ML-r2SCAN meta-GGA predicts that a neutral missing In atom in tetragonal In1 Pd2 Sc2 [P4/mbm] (In-rich) has a formation energy of 2.38 eV.